# Values estimated by a neural network for possibly hypothetical materials (not calculations)

Formula  Method  Remark  Electron barrier from the first layer into the second [eV]
PbTiO3/Y0.5Bi0.5ScO3 (substrate: KTaO3(001))  an ML model of a dielectric-dependent hybrid + spin-orbit coupling  this method failed a lab check  1.71
PbHf0.75Ti0.25O3/PbZrO3 on NdScO3(001)  an ML model of a dielectric-dependent hybrid + spin-orbit coupling  this method failed a lab check  0.10